* BiAl2S4 (P4/nnc): ML-DD-RSH-CAM predicted band gap 3.78 eV
* Ta2Se9 (C2/c): ML-hybrid DFT (HSE06) predicted band gap 1.30 eV